These calculated values have been blurred a little, so none is exact.

The predicted electron barrier for a film of Au(111) on molybdite-structured MoO3(100), using approximate r2SCAN+rVV10 with HSE06 band edges, is 0.59 eV.
Based on approximate r2SCAN+rVV10 with HSE06 band edges, the electron barrier for Cr(110) on ZrO2(110) (polar orthorhombic hafnia structure) is estimated at 1.53 eV.
[approximate r2SCAN+rVV10 with HSE06 band edges] The electron barrier for a film of Pb(111) on monazite-structured LaPO4(001) is about 2.90 eV.
Checked the approximate r2SCAN+rVV10 with HSE06 band edges electron barrier for Pnma LaAsTe(001) contacted by P-3m1 Sc2C(0001) (remark: this method failed a lab check: a barrier's change between two metals on one substrate) and got about -0.20 eV.
The electron barrier that approximate r2SCAN with HSE06 band edges assigns to the interface between ErPt3 and CdZnTe2(110) (remark: this method failed its lab check; 4f levels left out) is about 1.0 eV.
Approximate r2SCAN+rVV10 with HSE06 band edges electron barrier for Cr(110) on LiCl(001) (rock salt structure): 3.1 eV.
Note that the approximate r2SCAN with HSE06 band edges electron barrier for the interface between Ir and InAlP2(001) (remark: this method failed a lab check: a barrier's change between two contacts on one III–V crystal; this method failed a lab check: a barrier's change between two nitrides or other such compounds on Si or Ge) is about 1.4 eV.
According to approximate r2SCAN+rVV10 with HSE06 band edges, the electron barrier for P-6m2 WC(10-10) on C2/c LiTa3O8(110) (remark: this method failed a lab check: a barrier's change between two metals on one substrate) equals 0.69 eV.
For the interface between EuSi2 and O-terminated diamond(111) (remark: this method failed its lab check), the approximate r2SCAN with HSE06 band edges electron barrier is 2.50 eV.
We report the approximate r2SCAN with hybrid band edges electron barrier for a-Al2Hf2O7/InGaAs2 (remark: a learned potential made the glass; this method failed its lab check) as about 3.10 eV.
System: a film of Al(111) on matlockite-structured LaOCl(001); functional: approximate r2SCAN+rVV10 with HSE06 band edges; electron barrier: about 1.63 eV.
Based on approximate r2SCAN with HSE06 band edges, the electron barrier for the interface between WP2 and AlGaN2(0001) (remark: this method failed its lab check) is estimated at about 2.11 eV.
At the approximate r2SCAN with hybrid band edges level, the electron barrier for amorphous Dy0.6Si0.4O1.7 on SiGe3 (remark: a learned potential made the glass; this method failed its lab check; 4f levels left out) is 2.7 eV.
Note that the approximate r2SCAN with HSE06 band edges electron barrier for the interface between ZrH and Si(111) (remark: this method failed its lab check) is about 0.13 eV.
[approximate r2SCAN+rVV10 with HSE06 band edges] The electron barrier for monolayer Sb2Te3 on RhTe2 (remark: this method failed a lab check: a barrier's change between two contacts, against spectra) is 0.03 eV.
Here the electron barrier for Fm-3m Cs2ZrCl6(110) contacted by Cmcm LaRh(010) (remark: this method failed a lab check: a barrier's change between two metals on one substrate) is given by approximate r2SCAN+rVV10 with HSE06 band edges as about -0.03 eV.
Checked the approximate r2SCAN with HSE06 band edges electron barrier for the interface between ZrC and O-terminated diamond(001) (remark: this method failed its lab check) and got about 2.9 eV.
This section concerns Fm-3m ThP(100) on P4/nmm BiOBr(001) (remark: this method failed a lab check: a barrier's change between two metals on one substrate), whose electron barrier in approximate r2SCAN+rVV10 with HSE06 band edges is -0.4 eV.
